Rough figures, taken from calculations and perturbed at random

approximate HSE predicts that the (C_O + Hf_Ga) complex in beta-Ga2O3 has a pairing energy for neutral defects (energy cost of separating the pair) of 0.29 eV.
approximate HSE predicts that the (Al_In + N_O) complex in c-In2O3 (remark: the host may rearrange around Al_In–N_O(+4)) has a pairing energy for Al_In[0] + N_O[+4] -> (Al_In-N_O)[+4] (energy cost of separating the pair) of 0.46 eV.
approximate HSE gives the (Ge_Y + O_i) complex in bixbyite Y2O3 (remark: the host may rearrange around Ge_Y–O_i(+3)) a pairing energy for Ge_Y[+1] + O_i[+2] -> (Ge_Y-O_i)[+3] (energy cost of separating the pair) of 0.89 eV.
approximate HSE gives Zn on Sn's site next to Zn on Sn's site in rutile SnO2 (space group P42/mnm) (remark: the host may rearrange around Zn_Sn–Zn_Sn(0)) a pairing energy for neutral defects (energy cost of separating the pair) of 1.96 eV.
approximate HSE predicts that F on O's site next to F on O's site in α-quartz GeO2 (space group P3121) has a pairing energy for F_O[+1] + F_O[+1] -> (F_O-F_O)[+2] (energy cost of separating the pair) of -0.09 eV.
approximate HSE predicts that the (C_O + La_Zr) complex in monoclinic ZrO2 has a pairing energy for n-type limit, E_F = E_c (energy cost of separating the pair) of -0.97 eV.
approximate HSE predicts that F on O's site next to a vacancy of N in Si2N2O (space group Cmc21) (remark: F_O–v_N can rearrange into a lower defect; v_N(0) can rearrange into a lower defect; v_N can rearrange into a lower defect) has a pairing energy for F_O[-1] + V_N[0] -> (F_O-V_N)[-1] (energy cost of separating the pair) of 0.96 eV.
approximate HSE predicts that S on O's site next to Sn on Si's site in α-quartz SiO2 (space group P3221) has a pairing energy for neutral defects (energy cost of separating the pair) of 0.59 eV.
approximate HSE predicts that the (Ca_Ga + Mg_Ga) complex in GaN has a pairing energy for n-type limit, E_F = E_c (energy cost of separating the pair) of -0.88 eV.
approximate HSE gives Ge on C's site next to interstitial H in C (space group Fd-3m) a pairing energy for p-type limit, E_F = E_v (energy cost of separating the pair) of 0.49 eV.
approximate HSE predicts that the (Mo_W + O_Se) complex in 2H-WSe2 has a pairing energy for n-type limit, E_F = E_c (energy cost of separating the pair) of -0.4 eV.
approximate HSE predicts that the (Si_Al + V_Al) complex in alpha-Al2O3 (space group R-3c) (remark: Si_Al–v_Al(+2) can rearrange into a lower defect; the host may rearrange around Si_Al–v_Al(+2); Si_Al–v_Al can rearrange into a lower defect; the host may rearrange around v_Al(+1); v_Al can rearrange into a lower defect) has a pairing energy for Si_Al[+1] + V_Al[+1] -> (Si_Al-V_Al)[+2] (energy cost of separating the pair) of 0.04 eV.